Task: estimate the ML-r2SCAN meta-GGA result for Sc3PdCu8 (P3m1).
Answer: bulk resistivity at room temperature 36.1 μΩ·cm

Q: What does ML-r2SCAN meta-GGA give for Na2IrGa (F-43m)?
A: The bulk resistivity at room temperature is 18.3 μΩ·cm.